# Properties predicted by machine learning for real and hypothetical materials

ML-DFT (r2SCAN) gives ordered Sc₂In₀.₅Ga₀.₅Pd (R3m) a bulk modulus of 95 GPa. ML-DFT (r2SCAN) gives GdIr4Be4 (P42/nmc) a bulk modulus of 201 GPa.